Machine-learning estimates, not calculations

## wurtzite aluminum nitride (#186), $\mathrm{Be_{i}}$-$\mathrm{C_{N}}$ complex
ML-estimated HSE06 hybrid DFT results
remark: shallow levels aren't counted
ε(+2/+1) − E$_v$: 0.04 eV

## beta-gallium oxide (#12), $\mathrm{Sn_{Ga}}$-$\mathrm{N_{O}}$ complex
estimated HSE06 hybrid DFT results
binding energy E$_b$ (positive if bound) for Fermi level at the host's own trapped hole's level: -2.04 eV

## monoclinic zirconia (#14), $\mathrm{Na_{i}}$-$\mathrm{V_{Zr}}$ complex
ML-estimated HSE06 hybrid DFT results
binding energy E$_b$ (positive if bound) for Fermi level at the host's own trapped hole's level: 1.68 eV

## ferroelectric orthorhombic hafnium oxide, $\mathrm{La_{Hf}}$-$\mathrm{Cu_{Hf}}$ complex
estimated HSE06 hybrid DFT results
remark: shallow levels aren't counted
ε(0/−1) − E$_v$: 1 eV

## cubic yttrium oxide (#206), $\mathrm{Li_{i}}$-$\mathrm{S_{O}}$ complex
estimated HSE06 hybrid DFT results
remark: shallow levels aren't counted
ε(+5/+3) − E$_v$: 0.7 eV

## HfZrO4 (Pc), Al on Zr's site next to interstitial Mn, an ordered alloy
ML-estimated HSE06 hybrid DFT results
remark: shallow levels aren't counted
ε(−1/−2) − E$_v$: 4.86 eV

## 4H-silicon carbide (#186), $\mathrm{Cl_{C}}$-$\mathrm{As_{C}}$ complex
surrogate HSE06 hybrid DFT results
remark: shallow levels aren't counted
ε(+3/+2) − E$_v$: 1.71 eV

## alpha-alumina (#167), $\mathrm{Sn_{Al}}$-$\mathrm{Ge_{Al}}$ complex
ML-HSE06 hybrid DFT results
binding energy E$_b$ (positive if bound) for ($\mathrm{Ge_{Al}}$–$\mathrm{Sn_{Al}}$)$^{+2}$ from $\mathrm{Ge_{Al}}^{+1}$ + $\mathrm{Sn_{Al}}^{+1}$: -0.45 eV

## wurtzite GaN (P63mc), B on Ga's site next to B on Ga's site
estimated HSE06 hybrid DFT results
binding energy E$_b$ (positive if bound) for neutral pair from neutral constituents: -0.05 eV

## A-lanthanum oxide, $\mathrm{V_{La}}$-$\mathrm{Re_{La}}$ complex
surrogate HSE06 hybrid DFT results
remark: shallow levels aren't counted
ε(−1/−2) − E$_v$: 3.57 eV

## cassiterite (tin dioxide), $\mathrm{Na_{Sn}}$-$\mathrm{Cl_{O}}$ complex
estimated HSE06 hybrid DFT results
remark: shallow levels aren't counted
ε(0/−1) − E$_v$: 1.15 eV

## orthorhombic yttrium fluoride, Se–vacancy pair moving on the F sublattice, charge state 0
surrogate HSE06 hybrid DFT results
migration barrier: 1.43 eV